Estimated by a model fitted to DFT

crystal; functional; remark; interface separation energy [J/m²]
P63/mcm Hf5Si3(10-10) on F-43m CuBr(110); estimated r²SCAN+rVV10; this method failed a lab check: work of separation; 2.29